Machine-learning estimates, not calculations

[surrogate r2SCAN] C in Fd-3m, interstitial As atoms carrying total charge +3, diamond-cubic: migration barrier = 3.68 eV
[ML-predicted HSE06] quartz-type GeO2, complex of Si on the O site and substitutional Zn on the Ge sublattice (remark: shallow levels aren't counted): ε(0/-1) − E_V = 4 eV
[ML-r2SCAN] Co in P63/mmc, vacancy-mediated tellurium diffusion, hcp, on Co's site, paired with a vacancy of Co: long-range migration barrier = 0.98 eV
[surrogate HSE06] cubic Y2O3 in Ia-3, substitutional In on the Y site paired with the N_O substitutional defect at nearest-neighbour distance: fixed-charge binding energy for In_Y(0) + N_O(-1) → In_Y–N_O(-1) = 0.38 eV
[surrogate HSE06] β-Si3N4, complex of boron on the silicon site and substitutional rhenium on the silicon sublattice: complex binding energy, B_Si(-1) + Re_Si(-2) → B_Si–Re_Si(-3) = -0.72 eV
[estimated HSE06] rutile SnO2, F on the O site paired with Li replacing a Sn atom (remark: shallow levels aren't counted): 0/-1 charge-state transition energy above the VBM = 1.02 eV
[ML-predicted HSE06] zinc-blende ZnS, +1 state of Ga on interstitial sites: migration enthalpy = 0.99 eV
[surrogate HSE06] CaF2 in Fm-3m, F_i-K_i pair: charge-neutral pair binding energy = 8.02 eV